The reference value for the ML-estimated volume per atom of Y2Cu2Si4O13 is 12.2 Å³.